Predictions of a model fitted to DFT for real and hypothetical materials.

At the ML-DFT-r2SCAN level, crystalline MoZrN2 on a-Al2O3 (remark: a learned potential made the glass) shows an unrelaxed work of separation of 1.90 J/m2.
At the ML-DFT-r2SCAN level, HgMgTe2 (space group #33) (remark: without LO-TO splitting) shows a highest phonon wavenumber at q = 0 (without LO–TO splitting) of 254 cm^-1.
According to ML-DFT-r2SCAN, F3O3TaTi (space group #62) has a bulk modulus B of 70 GPa.
At the ML-RPBE level, the (10-10) surface of In2N2W (space group #194) shows a ΔE_H (RPBE) of -0.24 eV.
According to ML-DFT-r2SCAN, crystalline AuRu on amorphous ZrO2 (remark: a learned potential made the glass; this method failed a lab check) has a gate electrode EWF of 4.80 eV.
According to an ML model of the study of adsorption in HSE06+D4 (starting from r2SCAN's structures), the (111) surface of AlCuZr2 (space group #38) has an adsorption energy E_ads of OH calculated using HSE06 with the D4 dispersion correction of -2.26 eV.
According to ML-DFT-HSE06, CdCsH6KZn (space group #19) has an estimated Eg of 4.40 eV.
At the ML-DFT-r2SCAN level, CeN6Sr2Ta2 (space group #139) shows a conduction-band effective mass of 3.5 mₑ.
According to ML-DFT-r2SCAN, the (001) surface of Pd6Pt5Rh (space group #71) has a vacuum work function of 5.06 eV.
At the ML-DFT-HSE06 level, Sn on Bi's site in BaBi2B4O10 (space group P21/c) (remark: further charges may be stable) shows an ε(0/+) − Ev of 2.04 eV.
At the ML-r2SCAN+rVV10 level, amorphous Al44Si32Ca24 oxynitride with 21% N (remark: a learned potential made the glass) shows a ρ of 2.89 g cm⁻³.
According to ML-r2SCAN+rVV10 with HSE06 band edges, the hexagonal Na3As (0001)/wurtzite-derived Mg2PN3 (100) heterointerface, coincidence cell 2 has a VBM of Na3As relative to Mg2PN3 of 1.08 eV.
According to ML-r2SCAN+rVV10, BrCl3Gd2H2 (space group #4) has a hole effective mass mh* of 3.22 mₑ.
According to ML-r2SCAN+rVV10 with HSE06 band edges, Fm-3m Co2FeAl(100) on Fm-3m RbI(110), fit 3 (remark: this method failed a lab check) has an electron Schottky barrier of 1.32 eV.
At the ML-r2SCAN+rVV10 level, cubic KCl (100)/cubic antiperovskite Sr3BiN (110) (remark: this method failed a lab check) shows a work per unit area to separate the interface into two free surfaces of 0.35 J/m2.
According to ML-DFT-HSE06, O18Sr2V7 (space group #2) has an estimated Eg of 2.16 eV.
According to ML-DFT-r2SCAN, sodium hexafluoroindate (Na3InF6) (space group #7) (remark: without LO-TO splitting) has a highest phonon wavenumber at q = 0 (without LO–TO splitting) of 497 cm^-1.
According to ML-RPBE, the (01-12) surface of C2Mn2Ti (space group #164) has a ΔE_N (RPBE) of -0.53 eV.
According to ML-DFT-r2SCAN, CaHf on a-HfO2, interfacial oxygen 4.5 nm⁻² (remark: a learned potential made the glass; this method failed a lab check) has a gate electrode EWF of 3.31 eV.
At the ML model of a dielectric-dependent hybrid with spin–orbit coupling level, the β-Ga2O3/β-AlIn0.25Ga0.75O3 heterojunction on β-Al1.5In0.5O3(−201) (remark: this method failed a lab check) shows a CBM of β-AlIn0.25Ga0.75O3 relative to β-Ga2O3 of 0.66 eV.
According to ML-DFT-HSE06, diniobium pentoxide (Nb2O5) (space group #1) has an estimated Eg of 3.53 eV.
According to ML-DFT-r2SCAN, Au2La5Rh (space group #55) has a heat of formation of -0.68 eV per atom.
According to ML-DFT-HSE06, Nb3Zr4CaN8 (space group R-3m) has an estimated Eg of 0.00 eV.
At the ML-r2SCAN+rVV10 with HSE06 band edges level, S vacancy in KAgCdS2 (space group P2/c) (in the growth that favours it most) (remark: further charges may be stable) shows a ΔHf (EF = E_VBM + Eg/2) of 1.74 eV.